film of cubic RuAl(100) on tetragonal NiF₂(100); ML-r²SCAN+rVV10 with HSE06 band edges (remark: this method failed a lab check); n-type Schottky barrier: 2.60 eV
TiS3 in R-3, Ti vacancy; ML-DFT-HSE06 (remark: further charges may be stable); donor level (+/0) above E_v: 0.20 eV
amorphous Zn₀.₆₉In₀.₁₇Al₀.₁₄O₁.₁₆; ML-r²SCAN+rVV10 (remark: a learned potential made the glass); modulus of elasticity: 98 GPa
LaCoB₃O₇ in Cmme, no. 67; ML-DFT-HSE06; estimated energy gap: 4.40 eV
CaPbSe₂ in P4/mbm, no. 127; ML-r²SCAN+rVV10; shear modulus G: 31.7 GPa
Tc solute in Ni at 400 K; ML-DFT-r2SCAN; Gibbs free energy of grain boundary segregation: -0.23 eV
amorphous Nb₀.₇₈Zr₀.₀₉Si₀.₀₇Bi₀.₀₆O₂.₃₆; ML-r²SCAN+rVV10 (remark: a learned potential made the glass); energy of formation: -2.86 eV atom⁻¹
Zn₂Co₃AlS₈ in P4̄3m, no. 215, (100) facet; an ML model of the study of adsorption in HSE06+D4 (starting from r²SCAN+rVV10's structures); ΔE_ads of S (HSE06-D4): -0.08 eV